La2FeBiO6 (P-1, triclinic), T/K = 300 | ML-DFT-r2SCAN | anharmonic phonon line width in % of frequency (heat-capacity-weighted average) 5.0
Be6Si2SnGe3As12 (I-4, tetragonal), T/K = 300 | ML-DFT-r2SCAN | anharmonic phonon line width in % of frequency (heat-capacity-weighted average) 0.2
NbVSn2Rh2 (P21/c), at 300 K | ML-DFT-r2SCAN | anharmonic phonon line width in % of frequency (heat-capacity-weighted average) 0.7
K2InGaTe4 (I-42m, tetragonal), T/K = 300 | ML-DFT-r2SCAN | anharmonic phonon line width in % of frequency (heat-capacity-weighted average) 2.5
RaCeMg7Sb14S31 (P1, triclinic), T/K = 300 | ML-r2SCAN+rVV10 | anharmonic phonon line width in % of frequency (heat-capacity-weighted average) 4.0
AgMoF5 (P-1, triclinic), T/K = 300 | ML-DFT-r2SCAN | anharmonic phonon line width in % of frequency (heat-capacity-weighted average) 7.9
ZrPdO4 (I4_1/a, tetragonal), T/K = 300 | ML-DFT-r2SCAN | anharmonic phonon line width in % of frequency (heat-capacity-weighted average) 1.4
magnesium indium selenide (MgIn2Se4) (I-42m, tetragonal), T/K = 300 | ML-r2SCAN+rVV10 | anharmonic phonon line width in % of frequency (heat-capacity-weighted average) 0.9
Al2TeSeS (Pm), at 300 K | ML-r2SCAN+rVV10 | anharmonic phonon line width in % of frequency (heat-capacity-weighted average) 1.0
AuCd2SnSe4 (I-42m, tetragonal), T/K = 300 | ML-r2SCAN+rVV10 | anharmonic phonon line width in % of frequency (heat-capacity-weighted average) 7.3
CuNi2(PO4)2 (P-1, triclinic), T/K = 300 | ML-r2SCAN+U | anharmonic phonon line width in % of frequency (heat-capacity-weighted average) 1.4
La2CoGaO6 (R-3, rhombohedral), T/K = 300 | ML-r2SCAN+U | anharmonic phonon line width in % of frequency (heat-capacity-weighted average) 3.1
Gd2Hf2Ti4Tl4O21 (Cmc2_1, orthorhombic), T/K = 300 | ML-DFT-r2SCAN | anharmonic phonon line width in % of frequency (heat-capacity-weighted average) 5.0
SrCa7P16 (P21/c), at 300 K | ML-DFT-r2SCAN | anharmonic phonon line width in % of frequency (heat-capacity-weighted average) 1.8
Mg2ZnS3 (Fdd2, orthorhombic), T/K = 300 | ML-DFT-r2SCAN | anharmonic phonon line width in % of frequency (heat-capacity-weighted average) 1.0
Sm2OCl4 (C2/c, monoclinic), T/K = 300 | ML-DFT-r2SCAN | anharmonic phonon line width in % of frequency (heat-capacity-weighted average) 3.2